Machine-learning estimates, not calculations

ML-predicted HSE06 gives an O atom occupying a Hf site beside As on the Hf site in polar orthorhombic HfO2 (remark: shallow levels aren't counted) a transition level for -5/-7 relative to the VBM of 5.25 eV.

ML-predicted HSE06 predicts that the W_C substitutional defect as a nearest neighbour of a single N interstitial in 4H-SiC has a charge-neutral pair binding energy of 1.82 eV.

estimated r2SCAN gives Ni atom at an interstitial site [+1] in α-Al2O3 a long-range migration barrier of 2.09 eV.

surrogate HSE06 gives Cd on Si's site next to a vacancy of Si in α-quartz SiO2 [P3221] a binding energy (positive if they attract) (Cd_Si(-2) + v_Si(-2) → Cd_Si–v_Si(-4)) of -0.82 eV.